Estimates for ideal, clean interfaces

Im-3m Na(110) on F-43m TbNiSb(110)
functional: estimated r2SCAN+rVV10
remark: this method failed a lab check: work of separation
work of separation per unit area: 1.07 J m⁻²

P42/mnm NiF2(100) on Pm-3m RbCaF3(110)
functional: estimated r2SCAN+rVV10
work of separation per unit area: 1.01 J m⁻²

Pm-3m FeCo (110) on R-3m RbDyO2 (10-11)
functional: estimated r2SCAN+rVV10
remark: this method failed a lab check: work of separation
work of separation per unit area: 0.62 J m⁻²

Fm-3m Au (110) on I4/mcm BaTe2 (112)
functional: estimated r2SCAN+rVV10
remark: this method failed a lab check: work of separation
work of separation per unit area: 1.28 J m⁻²

P-6m2 MoP(10-11) on P4/mmm NbRu(110)
functional: estimated r2SCAN+rVV10
work of separation per unit area: 4.41 J m⁻²

Fm-3m Rh2P (110) on Ibam V6Si5 (011)
functional: estimated r2SCAN+rVV10
work of separation per unit area: 3.42 J m⁻²

Pm-3m ThTe (110) on Fm-3m Li2Te (111)
functional: estimated r2SCAN+rVV10
remark: this method failed a lab check: work of separation
work of separation per unit area: 0.7 J m⁻²

P63/mmc Os(0001) on R-3m B13C2(0001)
functional: estimated r2SCAN+rVV10
work of separation per unit area: 5.43 J m⁻²

Pnma Nb2C (100) on I4/mcm Ta2Ni (101)
functional: estimated r2SCAN+rVV10
work of separation per unit area: 5.26 J m⁻²

Fm-3m HgPo (100) on Fm-3m ScSe (100)
functional: estimated r2SCAN+rVV10
work of separation per unit area: 1.15 J m⁻²

I4/m Ta4N5(100) on Pnma BiF3(010)
functional: estimated r2SCAN+rVV10
remark: this method failed a lab check: work of separation
work of separation per unit area: 2.02 J m⁻²

Fd-3m LaMg2 (110) on Im-3m V (110)
functional: estimated r2SCAN+rVV10
work of separation per unit area: 2.63 J m⁻²